These calculated values have been blurred a little, so none is exact.

For Pbam PbZrO3(011) on P-3m1 Mg3Nb6O11(10-10), the VBO (film relative to the substrate) at the approximate r2SCAN+rVV10 with HSE06 band edges level of theory is about -2.55 eV.
For the Si3N4(10-10) (P31c)/Bi2Te3(0001) (R-3m) heterointerface, the VBO (film relative to the substrate) at the approximate r2SCAN+rVV10 with HSE06 band edges level of theory is about -1.09 eV.
For the Ta2O5(100) (C2/c)/HfO2(011) (Pbca) heterointerface, the VBO (film relative to the substrate) at the approximate r2SCAN+rVV10 with HSE06 band edges level of theory is 0.40 eV.
The predicted VBO (film relative to the substrate) for Pmn21 Cu3AsS4(010) on P63/mmc GaS(0001), using approximate r2SCAN+rVV10 with HSE06 band edges, is about 1.0 eV.
